Estimates for ideal, clean interfaces

Task: estimate the ML-predicted r2SCAN+rVV10 result for a rhombohedral indium fluoride (0001)/rhombohedral RbNdSe₂ (0001) junction.
Answer: ideal work of separation (W_sep) 0.8 J/m²

Q: What does ML-predicted r2SCAN+rVV10 give for AgMg(110) on MoB2(01−12) (rhombohedral MoB2 structure) (remark: this method has passed no lab check, and failed one on pairs that react)?
A: The separation work is 2.51 J/m².

Task: estimate the ML-predicted r2SCAN+rVV10 result for P6422 TaSi2(10-10) on Pnma BaBr2(101) (remark: this method failed a lab check: work of separation).
Answer: ideal work of separation (W_sep) 0.88 J/m²

Q: What does ML-predicted r2SCAN+rVV10 give for a C15 ZrW₂ (100)/fcc platinum (111) junction?
A: The ideal work of separation (W_sep) is 6.33 J/m².

Q: What does ML-predicted r2SCAN+rVV10 give for Cmcm Y3Ge4(001) on Cmcm Pd3Te2(110)?
A: The ideal work of separation (W_sep) is 2.15 J/m².

Q: What does ML-predicted r2SCAN+rVV10 give for Cmcm FeAl6(100) on I-42m Cu2ZnGeSe4(101) (remark: this method failed a lab check: work of separation)?
A: The ideal work of separation (W_sep) is 1.5 J/m².

Task: estimate the ML-predicted r2SCAN+rVV10 result for a cubic ceria (110)/orthorhombic InGaN₂ (100) [wurtzite (11-20)] junction.
Answer: ideal work of separation (W_sep) 1.15 J/m²

Task: estimate the ML-predicted r2SCAN+rVV10 result for Cu₃Au (111) deposited on C40-structured tantalum disilicide (10−11) (remark: this method has passed no lab check, and failed one on pairs that react).
Answer: separation work 2.95 J/m²